ML estimates for materials that may not exist:

ML-r²SCAN+rVV10 shifted to the HSE06 gap run on TcFr2Br4Cl2 [I4/mmm] finished: RI at 589 nm = 2.09
ML-r²SCAN+rVV10 shifted to the HSE06 gap run on BiBa2BSe5 [Cmc21] finished: RI at 589 nm = 3.10
ML-r²SCAN shifted to the HSE06 gap run on TlNaF4 [P3121] finished: RI at 589 nm = 1.63
ML-r²SCAN shifted to the HSE06 gap run on LaMg3TiCrFeO11 [Pm] finished: RI at 589 nm = 2.46
ML-r²SCAN shifted to the HSE06 gap run on GaPtTa [F-43m] finished: RI at 589 nm = 5.56
ML-r²SCAN+rVV10 shifted to the HSE06 gap run on BaMgSnS3 [P21/m] finished: RI at 589 nm = 2.56
ML-r²SCAN+rVV10 shifted to the HSE06 gap run on C10H8Br2Cl2CuLi2 [P21/c] finished: RI at 589 nm = 1.85
ML-r²SCAN+rVV10 shifted to the HSE06 gap run on LiH2Cl4 [Immm] finished: RI at 589 nm = 1.74
ML-r²SCAN shifted to the HSE06 gap run on Cu2BAlSe4 [I-4] finished: RI at 589 nm = 2.89
ML-r²SCAN+U shifted to the HSE06 gap run on CoFe5AlGd4O14 [P4/mmm] finished: RI at 589 nm = 2.26
ML-r²SCAN shifted to the HSE06 gap run on TaGa3Pb3Si2O14 [P321] finished: RI at 589 nm = 2.02
ML-r²SCAN shifted to the HSE06 gap run on CaSiF6·2H2O [P21/c] finished: RI at 589 nm = 1.40
ML-r²SCAN shifted to the HSE06 gap run on Sc2Ti2MoSe2O8 [Cm] finished: RI at 589 nm = 2.79
ML-r²SCAN+rVV10 shifted to the HSE06 gap run on Hg2TcO5(OH) [Cm] finished: RI at 589 nm = 2.20
ML-r²SCAN shifted to the HSE06 gap run on CrLa6Ge2S14 [P1] finished: RI at 589 nm = 2.60
ML-r²SCAN shifted to the HSE06 gap run on FeNd2BaS5 [I4/mcm] finished: RI at 589 nm = 2.43
ML-r²SCAN shifted to the HSE06 gap run on ordered K0.5Na0.3Li0.2SbO2 [C2] finished: RI at 589 nm = 1.99
ML-r²SCAN shifted to the HSE06 gap run on CeSnF5 [C2/c] finished: RI at 589 nm = 1.60
ML-r²SCAN+rVV10 shifted to the HSE06 gap run on P28H34Cl4Cu2In4Se2 [P1] finished: RI at 589 nm = 2.25
ML-r²SCAN+rVV10 shifted to the HSE06 gap run on SrCa2Sb2 [Ibam] finished: RI at 589 nm = 3.64
ML-r²SCAN+rVV10 shifted to the HSE06 gap run on CsGeSbTe3 [P21/m] finished: RI at 589 nm = 4.19
ML-r²SCAN+rVV10 shifted to the HSE06 gap run on CsKLi2ThTe2Se2 [R3m] finished: RI at 589 nm = 2.45
ML-r²SCAN+rVV10 shifted to the HSE06 gap run on AlBi3Se6 [Cmc21] finished: RI at 589 nm = 4.78
ML-r²SCAN+rVV10 shifted to the HSE06 gap run on InOI [Pmmn] finished: RI at 589 nm = 2.24
an ML model of an independent-particle absorption spectrum (r²SCAN+rVV10, shifted to HSE06's gap) run on pyrochlore Sc2Mn2O7 finished: RI at 589 nm = 2.66
ML-r²SCAN shifted to the HSE06 gap run on Rb3B12H12I [R-3m] finished: RI at 589 nm = 1.78
ML-r²SCAN+rVV10 shifted to the HSE06 gap run on As12H12O2 [P21/c] finished: RI at 589 nm = 2.54
ML-r²SCAN+U shifted to the HSE06 gap run on Zn2CoAsO6 [C2/c] finished: RI at 589 nm = 2.11
ML-r²SCAN shifted to the HSE06 gap run on RaAl2Hf2O8 [C2/c] finished: RI at 589 nm = 1.82
ML-r²SCAN shifted to the HSE06 gap run on Rb2Ca2S3O12 langbeinite finished: RI at 589 nm = 1.56
ML-r²SCAN shifted to the HSE06 gap run on BaHfF6 [P21/c] finished: RI at 589 nm = 1.54
ML-r²SCAN+rVV10 shifted to the HSE06 gap run on GaRb2I3 [Immm] finished: RI at 589 nm = 2.06